| Compound | Space group | Theory | ρ(300 K) [μΩ-cm] |
|---|---|---|---|
| Sr6Cu2N | P21/c | ML-DFT (r2SCAN) | 62 |
| MoNbSn2 | C2/m, #12 | ML-DFT (r2SCAN) | 53 |
| LiCu3 | P4/nmm | ML-DFT (PBEsol) | 3.5 |
| Au5Ge2Ir4La11 | Cmm2, #35 | ML-DFT (r2SCAN) | 166 |
| Al3CoHo2Ta12 | C2/m, #12 | ML-DFT (r2SCAN) | 125 |
| HfZr2S | Pnna | ML-DFT (r2SCAN) | 88 |
| Nd2TcN3 | Immm | ML-DFT (PBEsol) | 45 |
| Si25Ti12U8 | P2_1/m, #11 | ML-DFT (r2SCAN) | 96 |
| BiSn4Zn3 | Pmm2, #25 | ML-DFT (r2SCAN) | 26 |
| Hf5N8Ti2 | Cmcm, #63 | ML-DFT (r2SCAN) | 47 |
| Bi3Pr10Te3 | P-62m, #189 | ML-DFT (r2SCAN) | 58 |
| Ge4MnSn7Ta | P-62m, #189 | ML-DFT (PBEsol) | 66 |
| CuPtSbS2 | Pnma | ML-DFT (r2SCAN) | 69 |
| IrYZn | P-62m, #189 | ML-DFT (r2SCAN) | 41 |
| Ca3In2Ni2Rh8Sc | P1, #1 | ML-DFT (r2SCAN) | 32 |
| Ir3PTi12 | Fm-3, #202 | ML-DFT (r2SCAN) | 267 |
| BrK8Rb | R3m, #160 | ML-DFT (PBEsol) | 8 |
| Au6KNa2Pt9 | Cmmm, #65 | ML-DFT (r2SCAN) | 14 |
| Ir2TcTe4 | C2/m, #12 | ML-DFT (PBEsol) | 79 |
| Al8IrSc2 | P4/mmm, #123 | ML-DFT (r2SCAN) | 14 |
| ZrSiSe | Pm | ML-DFT (r2SCAN) | 29 |
| rhodium dihydride | Fm-3m, #225 | ML-DFT (r2SCAN) | 8 |
| Fe2Ge2Li2Nb3V7 | Cm, #8 | ML-DFT (r2SCAN) | 101 |
| PtCu2 | P-3m1 | ML-DFT (r2SCAN) | 3.2 |
| C16Mn7NiU8 | P6/mmm, #191 | ML-DFT (PBEsol) | 151 |
| Ag4Al2Sr3 | C2/m, #12 | ML-DFT (r2SCAN) | 41 |
| Al4Cu7InMg4Sc2 | F-43m, #216 | ML-DFT (r2SCAN) | 15 |
| SmCdTl | P63/mmc | ML-DFT (r2SCAN) | 42 |
| Ti3B | Cmcm | ML-DFT (r2SCAN) | 79 |
| Ge2Ni2Sr | Pnnm, #58 | ML-DFT (r2SCAN) | 32 |
| CdCu7In8Rh7Sr7 | R3m, #160 | ML-DFT (r2SCAN) | 41 |
| S3TiV | R-3, #148 | ML-DFT (r2SCAN) | 122 |